Estimated by a model fitted to DFT

Formula; Theory; Work of separation [J/m^2]
Mn2Au(001) (I4/mmm) on tungsten carbide (10-11) (P-6m2); ML-r²SCAN+rVV10; 4
BaNbO3(110) (Pm-3m) on nickel monoaluminide (110) (Pm-3m); ML-r²SCAN+rVV10; 1.47